Formula; Space group; Case; Method; Remark; Result
InSnF7; Cmme; -; ML-r²SCAN+U+rVV10; -; estimated Eg 4.18 eV
CaZrInTc2; Fm-3m; (110)-oriented surface; ML-r²SCAN+rVV10; -; work function φ 3.54 eV
HfV4Mo5; P4/mmm; -; ML-r2SCAN; without LO-TO splitting; highest-frequency Γ mode without LO–TO splitting 317 cm⁻¹
Sr2InAcO6; P-3m1; (0001)-oriented surface; ML-r2SCAN; -; surface energy γ 0.55 J m⁻²
Gd5Ni2Bi; I4/mcm; -; ML-PBEsol; -; electron-phonon resistivity at 300 K 132 μΩ·cm
Na3SbTh2Si4O14·2H2O; C2/c; -; ML-r2SCAN; -; formation enthalpy -2.58 eV/atom
In (101)/single-layer WSe2; -; -; ML-r²SCAN+rVV10 with HSE06 band edges; this method failed a lab check; n-SBH 0.52 eV
single-layer MoTe2–a-ScO1.29N0.14 interface; -; -; ML-r²SCAN with hybrid band edges; "a learned potential made the glass; this method failed a lab check"; conduction-band offset ΔEc (Sc1O1.29N0.14 relative to MoTe2) 2.23 eV
Rb2RuO4; Pnma; Ru self-interstitial, in the growth environment that most promotes this defect; ML-r²SCAN with HSE06 band edges; further charges may be stable; formation energy for EF in the middle of the band gap 3.14 eV
Fd-3m ZrW2 (100) contact on R-3c GaF3 (10-14); -; -; ML-r²SCAN+rVV10 with HSE06 band edges; this method failed a lab check; n-SBH 1.25 eV
Ag (110)/single-layer PdS2; -; -; ML-r²SCAN+rVV10; -; work of separation without relaxation 0.81 J m⁻²
Ti2AlC/4H-SiC (000-1) contact; -; -; ML-r²SCAN with HSE06 band edges; this method failed a lab check; n-SBH 0.48 eV
amorphous Y0.8Ta0.2O1.7 on InAs; -; -; ML-r²SCAN with hybrid band edges; "a learned potential made the glass; this method failed a lab check"; conduction-band offset ΔEc (Y0.8Ta0.2O1.7 relative to InAs) 3.26 eV
Zn0.75Mg0.25O/Zn0.8125Mg0.1875O heterostructure (substrate: GaN(10−10)); -; -; ML-HSE06 + SOC; this method failed a lab check; conduction band lineup (Mg0.1875Zn0.8125O measured from Mg0.25Zn0.75O) -0.08 eV
LaY3; Cmmm; -; ML-LDA; -; bulk modulus B 38.7 GPa
Li2SnO3; C2/m; -; ML-r2SCAN; -; electron band mass 0.46 m0
Ru2ZnIn; P63/mmc; (10-10)-oriented surface; an ML model of the study of adsorption in HSE06+D4 (starting from r²SCAN+rVV10's structures); -; ΔE_ads of S (HSE06-D4) -1.78 eV
SrBi2O6; P-31m; Sn at the Bi position; ML-r²SCAN with HSE06 band edges; further charges may be stable; (-/0) acceptor level above the valence band 1.53 eV
HgO; R3m; -; ML-r2SCAN; -; estimated Eg 0.31 eV
LaCoAg; Cmcm; -; ML-r2SCAN; -; formation enthalpy -0.07 eV/atom
YAgRhPd; F-43m; -; ML-r2SCAN; -; plasma frequency 4.54 eV
KAsBr4; C2/c; -; ML-GW (G0W0 from HSE06); -; estimated Eg 4.80 eV
InGa2Ge3; P-3m1; (01-12)-oriented surface; ML-r2SCAN; -; adsorption energy E_ads of O at the r2SCAN level -0.12 eV
a-Ta0.61Y0.29Ti0.1OxNy (N/(N+O) = 0.14); -; -; ML-HSE06; a learned potential made the glass; estimated bandgap energy with band tails included 3.82 eV